Surrogate-model predictions

orthorhombic silicon disulfide (010) grown on rhombohedral lanthanum aluminate (10-14)
functional: surrogate r2SCAN+rVV10
work of separation: 0.44 J/m²

cubic YMg(100) grown on orthorhombic antimony selenide (100)
functional: surrogate r2SCAN+rVV10
remark: this method failed a lab check: work of separation
work of separation: 3.61 J/m²

tetragonal platinum manganese (110) grown on cubic Sc3InN(100)
functional: surrogate r2SCAN+rVV10
work of separation: 3 J/m²

cubic ErAuSn(110) grown on cubic ceria(110)
functional: surrogate r2SCAN+rVV10
work of separation: 1.95 J/m²

Pm-3n V3Ge(111) on Pm-3n V3Sb(111)
functional: surrogate r2SCAN+rVV10
work of separation: 5.14 J/m²

rhombohedral Pt3Te4(0001) grown on cubic AuZn(110)
functional: surrogate r2SCAN+rVV10
work of separation: 0.91 J/m²

rhombohedral MgPdF6(01-12) grown on rhombohedral zinc hexafluorostannate (01-12)
functional: surrogate r2SCAN+rVV10
work of separation: 1.09 J/m²

hexagonal zinc oxide (0001)A grown on rhombohedral zirconium dichloride (0001)
functional: surrogate r2SCAN+rVV10
work of separation: 0.47 J/m²

Pnma NiGe(001) on F-43m BeS(100)
functional: surrogate r2SCAN+rVV10
remark: this method failed a lab check: work of separation
work of separation: 0.88 J/m²

orthorhombic dinickel silicide (101) grown on cubic molybdenum(110)
functional: surrogate r2SCAN+rVV10
work of separation: 4.79 J/m²

Ru(0001) on WB(112) (α-MoB structure)
functional: surrogate r2SCAN+rVV10
remark: this method has passed no lab check, and failed one on pairs that react
work of separation: 4.77 J/m²

cubic zinc diselenide (100) grown on cubic gallium nitride (100)
functional: surrogate r2SCAN+rVV10
work of separation: 2.69 J/m²